Output of a DFT surrogate for materials that may not exist (not first-principles results).

Calculations on a β-Al₁.₂₅In₀.₅Ga₀.₂₅O₃/β-Ga₀.₇₅Al₁.₂₅O₃ heterostructure, strained to β-AlIn₀.₅Ga₀.₅O₃ (010) with an ML model of a dielectric-dependent hybrid + spin-orbit coupling (remark: this method failed a lab check) yield a valence band lineup (β-Al₁.₂₅In₀.₅Ga₀.₂₅O₃ measured from β-Al₁.₂₅Ga₀.₇₅O₃) of -0.10 eV. Calculations on Mg₄Be₃ZnSe₂S₆ (space group I4̄2d) with ML-r2SCAN meta-GGA yield a hole effective mass m_h* of 1.26 m_0. With ML-r2SCAN+rVV10, we obtain for RbZnCeO₃ (space group Cmcm) an electron band mass of 0.54 m_0. With an ML model of the study of a defect (r2SCAN, against HSE06's band edges), we obtain for Au at an interstitial site in MgYON (space group Pca2₁) (remark: further charges may be stable) a defect formation energy at mid-gap under the most favorable growth conditions of 4.62 eV. With ML-r2SCAN meta-GGA, we obtain for Y₂ScZn₂ (space group P4/mbm) a plasma frequency ω_p of 2.47 eV. Calculations on the Co_Te–Te_Co double antisite in CoMoTeO₆ (space group P2₁2₁2) (charge: 0) with ML-r2SCAN+U+rVV10 yield a ΔE for site exchange of a nearby atom pair of 2.14 eV. Calculations on a (001)-oriented surface of Nd₄Ti₃O₁₂ (space group P1̄) with ML-r2SCAN+rVV10 yield a specific surface energy of 1.19 J/m2. With ML-HSE06 hybrid DFT, we obtain for MgCuP (space group Pnma) an ε_inf of 12.1. With ML-HSE06 hybrid DFT, we obtain for rosiaite-type PbSb₂O₆ (remark: without LO-TO splitting) a highest-frequency Γ mode without LO–TO splitting of 667 cm-1. Calculations on a Mg-on-Sr antisite defect in SrMgP₂O₇ (space group P1̄) (optimal growth conditions for forming the defect) with ML-r2SCAN with HSE06 band edges (remark: further charges may be stable) yield a defect formation energy E^f for a mid-gap Fermi level of 0.96 eV. With ML-r2SCAN+U, we obtain for BaVSi₃O₉ (space group Cc) (remark: without LO-TO splitting) a highest-frequency Γ mode without LO–TO splitting of 1143 cm-1. Calculations on monolayer phosphorene on Ga(010) with ML-r2SCAN+rVV10 yield an unrelaxed work of adhesion of 1.14 J/m2.